According to ML-r2SCAN, ReRh/a-ZrO$_{2}$ (remark: a learned potential made the glass) has a work of separation with slabs frozen at the interface geometry of 2.0 J/m2. At the ML-r2SCAN level, Lu$_{3}$Mn/a-HfO$_{2}$ (remark: a learned potential made the glass) shows a work of separation with slabs frozen at the interface geometry of 3.9 J/m2. At the ML-r2SCAN level, Ta$_{3}$Ti/a-Al$_{2}$O$_{3}$ (remark: a learned potential made the glass) shows a work of separation with slabs frozen at the interface geometry of 3.5 J/m2. According to ML-r2SCAN, crystalline NbYN$_{2}$/a-Al$_{2}$O$_{3}$ (remark: a learned potential made the glass) has a work of separation with slabs frozen at the interface geometry of 1.9 J/m2.